Machine-learning estimates

Calculations on MoTc2C2 (0001) (space group P6_3/mmc, #194) with ML-r²SCAN yield an electron work function of 4.40 eV.